NaCa3SbO6 [R-3c], at 300 K; ML-DFT-r2SCAN; median speed (heat carriers): 3.49 km/s
Ca2MgAl3As4 [P-4m2]; ML-DFT-r2SCAN; colour CIELAB (L*): 62.1
Ba2Ga3Sn [Fmmm]; ML-DFT-r2SCAN (remark: probably metallic, and in good metals electrons carry most of the heat); minimum lattice thermal conductivity: 0.513 W/(m K)
CoNiInGe [F-43m]; ML-DFT-r2SCAN; transverse sound speed: 2.18 km/s
ScPaGe2O8 [I-4m2]; ML-DFT-r2SCAN; refractive index: 2.08
EuAm6Au2C3O19 [P-1]; ML-DFT-r2SCAN; vibrational free energy (600 K): -61 meV/atom
Nd14Ge7H6C8O37 [C2/c], at 300 K; ML-DFT-r2SCAN; tunnelling percent of conductivity: 29.1
Cu2MoO5 [C2/c]; ML-DFT-r2SCAN; cohesive energy: 4.80 eV/atom
RbPuBr3 [C2/m]; ML-r²SCAN+U+rVV10 and HSE06; birefringence: 0.536
FeAl2Se4 [I-42m]; ML-r²SCAN+rVV10; vibrational free energy (200 K): 14.3 meV/atom
SrNd3O6(AsO4)2 [P2_1/m]; ML-r²SCAN+U; highest phonon frequency: 1087 cm-1
Sc2RuSn3 [P6_3/mmc], point defect Va(Sn)^0, Sn-rich; ML-DFT-r2SCAN; change of net moment: 0.00 μB
CoSiSn(AsO4)3 [R3c]; ML-r²SCAN+U shifted to the HSE06 gap; estimated onset above band gap: 0.959 eV
palladium(111)/BaSrZr2O6(100) (I4mm) [perovskite (110)] interface; ML-r²SCAN+rVV10; interface dipole: 1.33 eV
HfOs on top of germanium(110); ML-r²SCAN with HSE06 band edges (remark: this method failed a lab check); hole barrier: 0.19 eV
YAl3Si4Sn2Ir6 [I4mm]; ML-DFT-r2SCAN; width of hyperbolic range: 0.000 eV